Estimated by a model fitted to DFT

compound	functional	remark	ideal work of separation [J/m^2]
cubic La2O3(110) on top of cubic Rb2Se(110)	ML-estimated r²SCAN+rVV10	-	0.76
Pnma AlO2H(100) on P63mc MgTe(10-10)	ML-estimated r²SCAN+rVV10	-	0.33
cubic LaB6(111) on top of cubic LaSe(100)	ML-estimated r²SCAN+rVV10	-	1.17
bcc Ta(110) on top of rhombohedral LiCoO2(10-14)	ML-estimated r²SCAN+rVV10	this method failed a lab check: work of separation	4.06
tetragonal ThOTe(001) on top of rhombohedral KSmS2(0001)	ML-estimated r²SCAN+rVV10	-	0.2
fcc Pd(110) on top of cubic ZnGa2O4(110)	ML-estimated r²SCAN+rVV10	this method failed a lab check: work of separation	1.5
cubic SrMnO3(100) on top of rhombohedral KLaO2(10-14)	ML-estimated r²SCAN+rVV10	-	2.48
cubic LuPd(100) on top of tetragonal CdSiAs2(110)	ML-estimated r²SCAN+rVV10	this method failed a lab check: work of separation	2.56
cubic YPt3(110) on top of monoclinic ZnV2O6(001)	ML-estimated r²SCAN+rVV10	this method failed a lab check: work of separation	1.53
bcc Ta(100) on top of cubic NdSe(100)	ML-estimated r²SCAN+rVV10	-	2.01
Co(0001) on B-ended MgB2(0001) (aluminium diboride structure)	ML-estimated r²SCAN+rVV10	this method has passed no lab check, and failed one on pairs that react	5.24
I4/mcm Ta2B(101) on Cmcm Sr2Ta2O7(010)	ML-estimated r²SCAN+rVV10	this method failed a lab check: work of separation	2.21
hexagonal Co(0001) on top of half-Heusler YNiSb(100)	ML-estimated r²SCAN+rVV10	this method failed a lab check: work of separation	2.28
cubic AlAs(110) on top of orthorhombic BaCl2(100)	ML-estimated r²SCAN+rVV10	-	0.63
monoclinic ZrSe3(001) on top of hexagonal ZnO(11-20)	ML-estimated r²SCAN+rVV10	-	0.45
α-V3S(110) on top of C15 YPt2(111)	ML-estimated r²SCAN+rVV10	-	3.15
rhombohedral B(11-20) on top of monoclinic MgWO4(110)	ML-estimated r²SCAN+rVV10	-	2.48
P4/mmm TiAl(001) on P6/mmm CoSn(10-10)	ML-estimated r²SCAN+rVV10	-	3.84
cubic InSb(100) on top of tetragonal Ba2ZrO4(001)	ML-estimated r²SCAN+rVV10	-	0.59
cubic ZrIr3(100) on top of C15 MgCu2(100)	ML-estimated r²SCAN+rVV10	-	3.94
orthorhombic CaAg(001) on top of orthorhombic IrGe(011)	ML-estimated r²SCAN+rVV10	-	2.43
R-3c Ni3C(01-12) on P-3m1 BaMg2Bi2(10-11)	ML-estimated r²SCAN+rVV10	this method failed a lab check: work of separation	2.18
hexagonal NdGa2(10-11) on top of cubic MgAu(111)	ML-estimated r²SCAN+rVV10	-	2.06
L12 HfIr3(111) on top of hexagonal Hf3Al3C5(0001)	ML-estimated r²SCAN+rVV10	-	4.37